Machine-learning estimates, not calculations

Task: estimate the ML-predicted r2SCAN+rVV10 result for chromium monoboride (010) on a hexagonal yttrium disilicide (11-20) substrate.
Answer: W_sep 3.38 J/m²

Task: estimate the ML-predicted r2SCAN+rVV10 result for Pm-3m MgAg(100) on Fd-3m Bi2Ru2O7(100).
Answer: W_sep 3.24 J/m²

Task: estimate the ML-predicted r2SCAN+rVV10 result for ditantalum nitride (10-10) on a CaMg2Bi2(0001) substrate (remark: this method failed a lab check: work of separation).
Answer: W_sep 1.99 J/m²

Q: What does ML-predicted r2SCAN+rVV10 give for platinum digermanide (101) on a ZrRh3(100) substrate?
A: The W_sep is 3.77 J/m².

Q: What does ML-predicted r2SCAN+rVV10 give for rhenium(10-10) on a titanium silicon carbide (0001) substrate?
A: The W_sep is 5.67 J/m².

Q: What does ML-predicted r2SCAN+rVV10 give for YPt3(100) on a Hf3AlN(021) substrate?
A: The W_sep is 5.72 J/m².

Task: estimate the ML-predicted r2SCAN+rVV10 result for LuMg(110) on a hafnium carbide (100) substrate.
Answer: W_sep 2.27 J/m²

Task: estimate the ML-predicted r2SCAN+rVV10 result for LaZn(110) on a Gd2BiO2(001) substrate.
Answer: W_sep 2.15 J/m²

Task: estimate the ML-predicted r2SCAN+rVV10 result for P63/mmc Ru(10-11) on Pnma CuSbS2(001) (remark: this method failed a lab check: work of separation).
Answer: W_sep 2.24 J/m²

Q: What does ML-predicted r2SCAN+rVV10 give for Fm-3m Rh(111) on F-43m ScAuSn(100) (remark: this method failed a lab check: work of separation)?
A: The W_sep is 3.61 J/m².

Task: estimate the ML-predicted r2SCAN+rVV10 result for Co2MnAl(100) on a Mn3Ga(001) substrate.
Answer: W_sep 4.8 J/m²

Q: What does ML-predicted r2SCAN+rVV10 give for trinickel diselenide (10-11) on an AlTi4N3(0001) substrate?
A: The W_sep is 3.67 J/m².

Q: What does ML-predicted r2SCAN+rVV10 give for tungsten(110) deposited on aluminum nitride (11−20) (remark: this method failed its lab check)?
A: The W_sep is 2.63 J/m².

Q: What does ML-predicted r2SCAN+rVV10 give for P6322 Ni3N(0001) on P63/mcm Zr5Si3(0001)?
A: The W_sep is 4.37 J/m².

Task: estimate the ML-predicted r2SCAN+rVV10 result for nickel antimonide (10-10) on a cesium hexachloroplumbate(IV) (100) substrate (remark: this method failed a lab check: work of separation).
Answer: W_sep 0.2 J/m²

Task: estimate the ML-predicted r2SCAN+rVV10 result for R-3c Al2O3(01-12) on I-42m Ag2BaGeS4(110).
Answer: W_sep 0.72 J/m²